{"formula": "InC2O4·3H2O", "sg": "P-1", "xc": "ML-r²SCAN+rVV10", "G [GPa]": 13.8}
{"formula": "PaPtRbTe₃", "sg": "Cmcm, no. 63", "case": "(011) facet", "xc": "ML-r²SCAN+rVV10", "IP [eV]": 4.37}